Within ML-r²SCAN+U and HSE06, Lu₄Mg₂TiMnO₁₂ (P1̄, #2) is found to have an ε∞ of 4.48.
Within ML-HSE06, on the structure from r²SCAN+rVV10, calcium hafnium sulfide (CaHfS₃) (Cmcm, #63) is found to have a high-frequency dielectric constant (HSE06) of 6.66.
Within ML-HSE06, lithium iron bromide (Li₂FeBr₄) (Cmmm, #65) is found to have an ε∞ of 3.44.
Within ML-r2SCAN, Ag2CdGeSe2Mg2 (C2) is found to have an ε∞ (r2SCAN) of 10.0.
Mg2TaN3 (I4/m) was studied in ML-r2SCAN, where its ε∞ equals 4.72.
RbFe3(CrO4)2(OH)6 (R-3m) was studied in ML-HSE06, where its ε∞ equals 3.59.
Within ML-HSE06, Cs₃SiF₇ (P4/mbm, #127) is found to have an ε∞ of 2.13.
ZnCaS2 (P3m1) was studied in ML-HSE06, where its ε∞ equals 4.87.
Within ML-HSE06, yttrium bismuth selenide (Y₃BiSe₆) (P2₁/m, #11) is found to have an ε∞ of 8.4.
Within ML-HSE06, lead magnesium cadmium oxide (PbMg₈Cd₇O₁₆) (P1̄, #2) is found to have an ε∞ of 4.30.
samarium scandium oxide (SmScO₃) (Pnma, #62) was studied in ML-r2SCAN, where its ε∞ (r2SCAN) equals 4.46.
LaCuOSe (P4/nmm, #129) was studied in ML-HSE06, where its ε∞ equals 6.42.
B₃NbO₇ (P2₁, #4) was studied in ML-HSE06, where its ε∞ equals 3.27.
lithium silver fluoride (LiAgF₆) (R3̄, #148) was studied in ML-r2SCAN, where its ε∞ (r2SCAN) equals 3.48.
Within ML-r2SCAN, HfGaAgSeS3 (I-4) is found to have an ε∞ (r2SCAN) of 5.74.
Within ML-r2SCAN, ScSbSe₃ (P2₁/c, #14) is found to have an ε∞ (r2SCAN) of 9.5.
Within ML-r²SCANh, AuZr7O16 (P1) is found to have an ε∞ of 5.41.
Within ML-r²SCAN+U and HSE06, strontium magnesium cobalt fluoride (SrMgCoF₆) (C2, #5) is found to have an ε∞ of 2.05.
Sr2TaSbO6 (I4/m) was studied in ML-HSE06, where its ε∞ equals 4.73.
strontium gadolinium fluoride (SrGdF₅) (C2/c, #15) was studied in ML-HSE06, where its ε∞ equals 2.32.
In₂Cu(H₂P₂O₇)₂·2H₂O (P1̄, #2) was studied in ML-r²SCAN+U and HSE06, where its ε∞ equals 2.57.
Within ML-HSE06, NiRh3SbO8 (R-3m) is found to have an ε∞ of 5.35.
Within ML-r²SCAN+U and PBEsol+U, pyrochlore Gd₂Mn₂O₇ is found to have an ε∞ of 8.2.
Within ML-HSE06, zinc cobalt oxide (ZnCoO₂) (P3m1, #156) is found to have an ε∞ of 4.06.
Within ML-r²SCAN and r²SCAN+rVV10, ScCuTeSe (P21/c) is found to have an ε∞ of 13.2.
Within ML-HSE06, Cr₂CuSe₃O₁₃ (P3₁, #144) is found to have an ε∞ of 3.70.
Within ML-r²SCAN+U and HSE06, barium vanadium tin oxide (Ba₂V₂SnO₈) (C2/m, #12) is found to have an ε∞ of 3.79.
yttrium telluride (Y₂Te₃) (P2₁/m, #11) was studied in ML-r²SCAN and r²SCAN+rVV10, where its ε∞ equals 7.88.
Within ML-HSE06, RuBr₂Cl₂ (P1̄, #2) is found to have an ε∞ of 5.89.
Within ML-r²SCAN+U and HSE06, V₂P₂PbW₃O₁₉ (P3̄1m, #162) is found to have an ε∞ of 4.23.
Within ML-r²SCAN+U and HSE06, gallium vanadium oxide (GaV₃O₆) (Ia3̄, #206) is found to have an ε∞ of 4.99.
Within ML-HSE06, KPF₆ (R3̄, #148) is found to have an ε∞ of 1.86.